Surrogate-model predictions for known or invented materials (not first-principles results)

[ML-r2SCAN+rVV10] Al₃SnBa₃ (P2₁/c), neutral Ba vacancy, Ba-rich: defect formation enthalpy ΔHf = 2.03 eV
[ML-r²SCAN] Na4Al2O (I41/amd), neutral O vacancy, O-rich: defect formation enthalpy ΔHf = 6.03 eV
[ML-r2SCAN+rVV10] Be₂CdTe₃ (Cc), neutral Te vacancy, Te-rich: defect formation enthalpy ΔHf = 2.86 eV
[ML-r²SCAN] HfSi₂ (P6₄22), neutral Si vacancy, Si-rich: defect formation enthalpy ΔHf = 1.69 eV